According to ML-r2SCAN and HSE06, Cs3CeSb2 (P-3m1, no. 164) has a high-frequency dielectric constant ε∞ of 6.39.
According to ML-r2SCAN, Ca3(BO3)2 (R-3c, no. 167) has a high-frequency dielectric constant ε∞ of 3.01.
According to ML-r2SCAN, RbCaAl3Si5O16 (P3, no. 143) has a r2SCAN electronic dielectric constant of 2.37.
At the ML-r2SCAN+U and HSE06 level, CaCr2SnO6 (R3, no. 146) shows a high-frequency dielectric constant ε∞ of 4.38.
According to ML-r2SCAN, C18H14OS2 (P-1, no. 2) has a r2SCAN electronic dielectric constant of 3.39.
According to ML-r2SCAN, Y2ZnCd3In2Sb4Te4 (C2) has a r2SCAN electronic dielectric constant of 11.7.
At the ML-r2SCAN level, Al2Ga4Te6O3 (R-3m, no. 166) shows a r2SCAN electronic dielectric constant of 7.10.
According to ML-r2SCAN, BiSbO4 (C2) has a r2SCAN electronic dielectric constant of 4.74.
At the ML-HSE06 level, Sr3TlRuRh2O9 (R-3, no. 148) shows a high-frequency dielectric constant ε∞ of 7.76.
According to ML-r2SCAN and r2SCAN+rVV10, SrHgGeS4 (Ama2) has a high-frequency dielectric constant ε∞ of 5.56.
According to ML-r2SCAN, YNb3(PO4)6 (R3, no. 146) has a r2SCAN electronic dielectric constant of 3.17.
At the ML-r2SCAN level, Sc2SiO5 (P21/c, no. 14) shows a high-frequency dielectric constant ε∞ of 3.74.
According to ML-r2SCAN+U and HSE06, Fr6K5Sr4V5F30 (R-3m, no. 166) has a high-frequency dielectric constant ε∞ of 2.25.
At the ML-r2SCAN level, ZnGa2Se2S2 (C2, no. 5) shows a high-frequency dielectric constant ε∞ of 6.13.
At the ML-r2SCAN level, LaIr4Ge3P9 (R3, no. 146) shows a high-frequency dielectric constant ε∞ of 18.6.
According to ML-r2SCAN, LiNpUO6 (P3112, no. 151) has a r2SCAN electronic dielectric constant of 5.65.
According to ML-HSE06, LiBO2 (Cc) has a high-frequency dielectric constant ε∞ of 2.70.
According to ML-HSE06, Sr3Bi2S5F2 (R-3, no. 148) has a high-frequency dielectric constant ε∞ of 6.38.
At the ML-r2SCAN level, LiCdBO3 (P-1, no. 2) shows a high-frequency dielectric constant ε∞ of 3.13.
At the ML-HSE06 level, BiAl2IrO8 (C2/c, no. 15) shows a high-frequency dielectric constant ε∞ of 6.42.
According to ML-HSE06, FeCrF6 (R-3, no. 148) has a high-frequency dielectric constant ε∞ of 2.65.
At the ML-HSE06 level, Ag3AsO4 (I-42m, no. 121) shows a high-frequency dielectric constant ε∞ of 4.09.
At the ML-HSE06 level, C10H21Cl2N3OPt (P-1, no. 2) shows a high-frequency dielectric constant ε∞ of 2.67.
At the ML-r2SCAN level, Cd3TeS2 (R32, no. 155) shows a high-frequency dielectric constant ε∞ of 6.47.